Estimated by a model fitted to DFT

crystal; system; method; remark; result
monoclinic HfO₂; Li–Hf complex (Liᵢ–Hf_O); ML-predicted HSE06; shallow levels aren't counted; (5+/3+) CTL below the CBM 2.73 eV
α-Al₂O₃; N–Be complex (N_O–Be_Al); surrogate HSE06; -; E_bind (Fermi energy at the conduction band edge, energy cost of separating the pair) -0.74 eV